Surrogate-model predictions

Q: What does ML-predicted r2SCAN+rVV10 give for Al(001) on TeO2(101) (paratellurite structure) (remark: this method failed a lab check: a work of adhesion's change between two substrates)?
A: The work of separation (WoS) is 1.84 J/m^2.

Task: estimate the ML-predicted r2SCAN+rVV10 result for the Cmcm BaPd(010)/Pm-3m ScRh3(111) interface.
Answer: work of interfacial separation 1.76 J/m^2